A machine-learned model estimated all of the following values to approximate the stated functional; they are not calculations or measurements. Some random noise has been added.

This section concerns the Li_i defect with interstitial Sc as its nearest neighbour in α-Al2O3, whose binding energy (cost of moving the two defects far apart, all species neutral) in estimated HSE06 is -0.27 eV.
Result for an extra Hf atom between lattice sites at an interface site in the Ta2Si/SiGe(001) stack (remark: an idealized interface), estimated r2SCAN level, best-site segregation energy (interface minus semiconductor interior): -3.5 eV.
Modelling the 1NN complex of one Pd atom in place of a host Si atom with a single Ti atom replacing Si in silicon (remark: all defects neutral) with estimated HSE06, one finds that the pair binding energy is about 1.56 eV.
Density functional theory with estimated r2SCAN puts the interface segregation energy (referenced to the dopant inside the semiconductor, negative if the best interface site attracts it) for Al occupying one Ge site in the interfacial region of Li (bcc)/Ge(001) (remark: an idealized interface) at -0.75 eV.
The table lists the estimated HSE06 defect-pair binding energy for a single Cl atom replacing O with a single B atom replacing Sc as its nearest neighbour in bixbyite Sc2O3 (remark: all defects neutral) as about 2.0 eV.
The estimated r2SCAN functional places the segregation energy (best interface site versus semiconductor bulk, negative values favour pile-up) for an interstitial Cu atom at the interface of TaSn2 on Si(001) (remark: an idealized interface) at -1.7 eV.
With estimated r2SCAN, the segregation energy per dopant atom for Cr on Ge(001) with the Se_Ge substitutional defect at the interface (remark: an idealized interface) is -2.4 eV.
For the best-site segregation energy (interface minus semiconductor interior) of a single S atom replacing Si at the buried interface of Gd (hcp)-covered Si(001) (remark: an idealized interface), estimated r2SCAN yields about -6.0 eV.
At the estimated r2SCAN level, the dopant segregation energy (best interface site relative to the semiconductor interior, negative if the interface is preferred) for the Mo3Ge/Si(110) interface with interstitial Mn (remark: an idealized interface) is -2.83 eV.
With estimated r2SCAN, the interface segregation energy (referenced to the dopant inside the semiconductor, negative if the best interface site attracts it) for a single In atom replacing Si at the interface of Si(111) with an overlayer of Er5Si3 (Mn5Si3 type) (remark: an idealized interface) is about -1.8 eV.
The table lists the estimated HSE06 pair binding energy (neutral charge states, negative if unbound) for the O interstitial as a nearest neighbour of Se occupying one O site in zircon, ZrSiO4 as 0.80 eV.
The estimated r2SCAN value of the interface segregation energy for the Cl_i defect at the buried interface of ScGe-covered Si(001) (remark: an idealized interface) is -4.3 eV.
The table lists the estimated HSE06 interstitial-to-cluster binding energy for a single Cl interstitial bound to a complex of one vacancy and two Bi on adjoining lattice sites in silicon (remark: all defects neutral) as about 3.2 eV.
For a system consisting of the interface between W(110) and wurtzite-type ZnO(10-10) containing an amount of N equivalent to 0.43 ML (remark: this method failed a lab check: a work of adhesion's change between two substrates), the estimated r2SCAN+rVV10 film-substrate work of separation (including relaxation, with the impurity remaining on the surface where it is more stable) is 1.48 J/m².
For a layer of Ni(001) on a substrate of rock salt-type LiF(110) with Cr at a dose of 3.7e14 cm^-2 sandwiched between them (remark: this method failed a lab check: a work of adhesion's change between two substrates), estimated r2SCAN+rVV10 gives the relaxed work of separation (cost per unit area of detaching the film, with the impurity on the more favourable face) as about 1.2 J/m².
